Approximate values: calculated results with some random noise added.

We report the approximate r²SCAN migration barrier (in all three dimensions) for migration of the aluminum interstitial in gallium arsenide (triply positive) as about 0.54 eV.
Next is migration of the calcium interstitial in cadmium telluride (doubly positive), where approximate r²SCAN puts the migration barrier (in all three dimensions) at about 0.6 eV.
For Sn migration by the interstitial mechanism in GaAs (F-43m, zinc-blende, charge 0) (remark: The lowest form's or the saddle's largest moves, in the smaller cell and then in HSE06, add up to over 0.8 Å, so HSE06's value is less sure), the migration barrier (in all three dimensions) expected from approximate r²SCAN is 0.6 eV.
The table lists the approximate r²SCAN migration barrier (along [1 0 0]) for Mg migration by the interstitial mechanism in HfZrO4 (Pc, ordered ferroelectric, charge +2) as 2.6 eV.
Approximate r²SCAN | migration of the platinum interstitial in rhombohedral lithium tantalate (net charge 0) | migration barrier (along [2 1 1]) | 0.9 eV
The approximate HSE06 number for the migration barrier (within the (0 1 0) plane) of diffusion of hafnium-site lanthanum via hafnium vacancies in polar orthorhombic hafnium oxide (net charge -5) (remark: The r2SCAN search in 96 sites also met a path whose top is at only about 2.7 eV) is about 3.3 eV.
For a system consisting of Mn migration by the interstitial mechanism in ZnTe (F-43m, zinc-blende, charge +2, unpaired electrons: 5), the approximate HSE06 migration barrier (in all three dimensions) is 0.42 eV.
System: diffusion of oxygen-site carbon via oxygen vacancies in θ-alumina (net charge 0) (remark: r2SCAN's barrier changed by +0.39 eV from the smaller supercell to the larger, so it may not be converged in the cell's size); functional: approximate HSE06; migration barrier (along [0 1 0]): about 3.12 eV.
Approximate HSE06 puts the migration barrier (along [0 0 1]) for migration of the lithium interstitial in aluminum nitride (singly positive) at 1.5 eV.
Within the approximate r²SCAN approximation, the migration barrier (in all three dimensions) for migration of the nickel interstitial in cadmium telluride (net charge 0) (remark: The lowest form's or the saddle's largest moves, in the smaller cell and then in HSE06, add up to over 0.8 Å, so HSE06's value is less sure) takes the value about 0.66 eV.
